Machine-learning estimates (not calculations)

[ML-r2SCAN+rVV10] perovskite YScO3 (110)/orthorhombic Pb3O4 (100) (remark: this method failed a lab check): interfacial work of separation = 1.35 J m-2
[ML-r2SCAN+rVV10] tetragonal WSi2 (001)/orthorhombic MgTe2O5 (010) (remark: this method failed a lab check): interfacial work of separation = 1.68 J m-2
[ML-r2SCAN+rVV10] spinel Mg2GeO4 (110)/cubic InAs (110) (remark: this method failed a lab check): interfacial work of separation = 1.34 J m-2
[ML-r2SCAN+rVV10] orthorhombic Fe3Al2Si4 (010)/cubic Mg2Sn (111) (remark: this method failed a lab check): interfacial work of separation = 1.66 J m-2
[ML-r2SCAN+rVV10] orthorhombic La2TiO5 (001)/monoclinic ZrS3 (001) (remark: this method failed a lab check): interfacial work of separation = 0.38 J m-2
[ML-r2SCAN+rVV10] cubic YB6 (111)/zinc-blende AlSb (110) (remark: this method failed a lab check): interfacial work of separation = 0.79 J m-2
[ML-r2SCAN+rVV10] fluorite-type PrH2 (111)/cubic GaAs (110) (remark: this method failed a lab check): interfacial work of separation = 1.41 J m-2
[ML-r2SCAN+rVV10] tetragonal LuPO4 (100)/cubic InP (110) (remark: this method failed a lab check): interfacial work of separation = 0.73 J m-2
[ML-r2SCAN+rVV10] P63/mmc Ru(10-11) on P63/mmc BN(0001) (remark: this method failed a lab check): interfacial work of separation = 0.68 J m-2
[ML-r2SCAN+rVV10] monoclinic AlGa3N4 (010) [wurtzite (11-20)]/α-BiTaO4 (010) (remark: this method failed a lab check): interfacial work of separation = 1.30 J m-2
[ML-r2SCAN+rVV10] cubic CdTe (100)/tetragonal Ba4Sb2O (101) (remark: this method failed a lab check): interfacial work of separation = 0.95 J m-2
[ML-r2SCAN+rVV10] trigonal CaSb2O6 (10-11)/rock-salt NiO (100) (remark: this method failed a lab check): interfacial work of separation = 1.23 J m-2
[ML-r2SCAN+rVV10] cubic Rb2Se (110)/tetragonal CuGaS2 (110) (remark: this method failed a lab check): interfacial work of separation = 0.65 J m-2
[ML-r2SCAN+rVV10] hexagonal MoSe2 (0001)/tetragonal Nb5Ge3 (211) (remark: this method failed a lab check): interfacial work of separation = 1.16 J m-2
[ML-r2SCAN+rVV10] Pa-3 PdAs2(110) on I4/mmm La2O2Te(103) (remark: this method failed a lab check): interfacial work of separation = 0.76 J m-2
[ML-r2SCAN+rVV10] orthorhombic ScSi (111)/bcc W (110) (remark: this method failed a lab check): interfacial work of separation = 4.08 J m-2
[ML-r2SCAN+rVV10] cubic BaTe (100)/rhombohedral GaBO3 (10-14) (remark: this method failed a lab check): interfacial work of separation = 0.62 J m-2
[ML-r2SCAN+rVV10] orthorhombic CaZrO3 (001)/cubic PbTiO3 (110) (remark: this method failed a lab check): interfacial work of separation = 2.78 J m-2
[ML-r2SCAN+rVV10] cubic BaSnO3 (110)/rhombohedral Tl2O (0001) (remark: this method failed a lab check): interfacial work of separation = 0.51 J m-2
[ML-r2SCAN+rVV10] monoclinic As2Se3 (010)/rhombohedral Ge4As2Te7 (0001) (remark: this method failed a lab check): interfacial work of separation = 0.30 J m-2
[ML-r2SCAN+rVV10] P63/mmc Ti2GaC(0001) on C2/c SrAl4O7(110) (remark: this method failed a lab check): interfacial work of separation = 2.32 J m-2
[ML-r2SCAN+rVV10] cubic SrF2 (111)/orthorhombic V2MoO8 (010) (remark: this method failed a lab check): interfacial work of separation = 0.82 J m-2
[ML-r2SCAN+rVV10] Cmc21 WP2(021) on I4/mmm Bi2O2Se(101) (remark: this method failed a lab check): interfacial work of separation = 0.68 J m-2
[ML-r2SCAN+rVV10] P63/mmc Mg(0001) on Pnma CaSnO3(001) (remark: this method failed a lab check): interfacial work of separation = 2.54 J m-2